Estimates from a network trained on simulations (not simulated directly)

[ML-HSE06] Sc6GeSe3S2 (space group C2/m): estimated electronic band gap = 0.00 eV
[ML-r2SCAN+rVV10] Mo(110) on TiB(101) (FeB type) (remark: this method failed a lab check): ideal work of separation = 4.74 J/m²